Wherever a method is named below, the value is a machine-learned estimate of what it would give, not a calculation or measurement. Some random noise has been added.

Entry for a defect pair in monoclinic ZrO2 with one N atom in an interstitial position next to a single Al atom replacing Zr: ML-predicted HSE06 complex binding energy (sum of the two neutral formation energies minus that of the neutral pair) = 1.9 eV.
We report the ML-predicted HSE06 pair binding energy (neutral charge states, negative if unbound) for an interstitial Hf atom with Zr occupying one Ge site as its nearest neighbour in SiGe as about 2.1 eV.
At the ML-predicted HSE06 level, the binding energy (separated minus paired, all defects neutral) for a substitutional Li atom in the first coordination shell of In on the Ge sublattice in Ge (Fd-3m) is about 1.1 eV.
Entry for an extra Mo atom between lattice sites and substitutional P on the O site in adjacent positions in the TiO2 (I41/amd) lattice: ML-predicted HSE06 neutral-pair binding energy = about 2.61 eV.
For the nearest-neighbour configuration of a single Sc interstitial and an extra Ag atom between lattice sites in SiGe (F-43m), ML-predicted HSE06 gives the defect binding energy (pair and separate parts all uncharged, positive means bound) as about 1.0 eV.
For the binding energy (energy released when two neutral defects form a neutral pair) of Ba on a host lattice site directly beside N substituting for Ge in Ge, ML-predicted HSE06 yields 2.6 eV.
For Sb substituting for O and Zr substituting for Al in adjacent positions in the Al2O3 (C2/m) lattice, ML-predicted HSE06 gives the association energy (energy released on pairing, with all species neutral) as 2.8 eV.
Result for the O_i defect placed at the amorphous Al0.8Y0.2O1.5-on-Ge(001) interface (remark: an idealized interface; a learned potential made the glass), ML-predicted r2SCAN level, best-site segregation energy (interface minus semiconductor interior): -0.47 eV.
ML-predicted r2SCAN+rVV10 predicts the relaxed separation work (lower of the values for leaving the impurity on the film or on the substrate) for the interface between Ru(0001) and BaO-ended BaZrO3(001) (cubic perovskite structure) containing B at a coverage of 0.59 ML (remark: this method failed a lab check: a work of adhesion's change between two substrates) to be 2.5 J/m².
Method: ML-predicted HSE06; property: stepwise interstitial binding energy; structure: a single Zr interstitial held at a cluster of three P substituted next to a vacancy in silicon (remark: all defects neutral); value: about 2.9 eV.
Within the ML-predicted r2SCAN approximation, the relaxed separation work for the In(101)-on-rock salt-type HfC(001) interface carrying 0.83 ML of Cl (remark: not checked against measurements) takes the value about 0.8 J/m2.
ML-predicted HSE06 | one Y atom in place of a host Ge atom immediately neighbouring interstitial Zn in SiGe (F-43m) | binding energy (drop in energy from two distant neutral defects to one neutral pair) | 3.2 eV
If you need the binding energy (cost of moving the two defects far apart, all species neutral) for the first-neighbour pair formed by an extra C atom between lattice sites and Al occupying one Ge site in germanium, ML-predicted HSE06 gives 1.6 eV.
